Estimates for ideal, clean interfaces

Compound, Functional, Remark, Ideal work of separation [J/m²]
Sr(111) on a Ta-terminated TaN(0001) (ε-TaN type) substrate, ML-predicted r2SCAN+rVV10, "this method has passed no lab check, and failed one on pairs that react", 2.7
In(101) on a Ru-terminated caesium chloride-type RuSi(111) substrate, ML-predicted r2SCAN+rVV10, "this method has passed no lab check, and failed one on pairs that react", 2.53
TiIr3(110) deposited on Ti(10-11), ML-predicted r2SCAN+rVV10, -, 6.75
P63/mmc Ru(10-10) on Pn-3m Cu2O(110), ML-predicted r2SCAN+rVV10, this method failed a lab check: work of separation, 2.77
Fm-3m SrF2(111) on Fm-3m Li2Se(111), ML-predicted r2SCAN+rVV10, -, 0.98
V(110) on MgCO3(10−14) (calcite structure), ML-predicted r2SCAN+rVV10, this method failed a lab check: a work of adhesion's change between two substrates, 0.86
LaCd(111) deposited on Tc(10-11), ML-predicted r2SCAN+rVV10, -, 3.17
YGe(001) deposited on NbSe2(0001), ML-predicted r2SCAN+rVV10, -, 1.33
In(101) deposited on CrO2(100), ML-predicted r2SCAN+rVV10, -, 1.22
TbPO4(110) deposited on BaF2(111), ML-predicted r2SCAN+rVV10, -, 0.7
TbZn(100) deposited on LaSF(001), ML-predicted r2SCAN+rVV10, this method failed a lab check: work of separation, 1.74
BaAg2(011) deposited on CaPdF6(01-12), ML-predicted r2SCAN+rVV10, this method failed a lab check: work of separation, 3.64
Pt(111) on a TiO2-terminated cubic perovskite-type BaTiO3(001) substrate, ML-predicted r2SCAN+rVV10, this method failed a lab check: a work of adhesion's change between two substrates, 1.36
Rh(111) deposited on MoGe2(001), ML-predicted r2SCAN+rVV10, -, 4.31
Pm-3m BaNbO3(100) on Pnnm In4Se3(010), ML-predicted r2SCAN+rVV10, this method failed a lab check: work of separation, 0.63
SiC2N4(100) deposited on ScAuSn(100), ML-predicted r2SCAN+rVV10, -, 1.94
Hf(0001) on B-ended MgB2(0001) (aluminium diboride structure), ML-predicted r2SCAN+rVV10, "this method has passed no lab check, and failed one on pairs that react", 7.71
TaN(11-20) (P-6m2) deposited on Al5C3N(0001), ML-predicted r2SCAN+rVV10, this method failed a lab check: work of separation, 2.69
PdTe(10-10) deposited on V2AlC(0001), ML-predicted r2SCAN+rVV10, -, 3.29
Pm-3m NbIr3(110) on F-43m GaAs(100), ML-predicted r2SCAN+rVV10, this method failed a lab check: work of separation, 3.33
Y2BiO2(001) deposited on OsP2(101), ML-predicted r2SCAN+rVV10, this method failed a lab check: work of separation, 3.3
P21/c SrBiO3(10-1) on P63/mmc MoS2(0001), ML-predicted r2SCAN+rVV10, -, 0.38
PbClF(001) deposited on InGaO3(11-20), ML-predicted r2SCAN+rVV10, -, 0.88
Ti2GaN(0001) deposited on LaZn(110), ML-predicted r2SCAN+rVV10, -, 2.91